Properties predicted by machine learning:

Calculations on monoclinic Ca3Mg3Cu2B2Pd5 in No. 6 with ML-r2SCAN yield an incompressibility K of 80 GPa.
Calculations on tetragonal I7SnAs2 in No. 139 with ML-r2SCAN yield an incompressibility K of 17 GPa.
With ML-r2SCAN, we obtain for ZnNi3P4Ir2W in P4/mmm an incompressibility K of 215 GPa.
Calculations on orthorhombic VThNiPd intermetallic in No. 47 with ML-r2SCAN yield an incompressibility K of 125 GPa.
Calculations on ZnTiSeO6 in P42nm with ML-r2SCAN yield an incompressibility K of 199 GPa.
With ML-r2SCAN, we obtain for monoclinic CaPd2PtP (calcium palladium platinum phosphide) in No. 6 an incompressibility K of 125 GPa.
With ML-r2SCAN, we obtain for orthorhombic Be3Ga2SiPt6 in No. 31 an incompressibility K of 192 GPa.
With ML-r2SCAN, we obtain for LaPd4In2Ga in R-3m an incompressibility K of 98 GPa.